Values estimated by a neural network (not first-principles results):

Crystal & Functional & Remark & Predicted E$_{Tauc}$ [eV] \\
\hline
amorphous Y47Si30Hf23 oxynitride with 47% N & ML-r²SCAN with HSE06's shift & a learned potential made the glass; this method failed a lab check & 3.8 \\
non-crystalline boron titanium aluminum oxide (B$_{0.43}$Ti$_{0.29}$Al$_{0.28}$O$_{1.645}$) & ML-r²SCAN with HSE06's shift & a learned potential made the glass; this method failed a lab check & 4.3 \\
non-crystalline Se-As-Ta (39 at.% As and 4 at.% Ta, balance Se) & ML-r²SCAN with HSE06's shift & a learned potential made the glass; this method failed a lab check & 1.5 \\
non-crystalline Sb-Te-Se-Ge (33 at.% Te, 20 at.% Se and 11 at.% Ge, balance Sb) & ML-r²SCAN with HSE06's shift & a learned potential made the glass; this method failed a lab check & 0.7 \\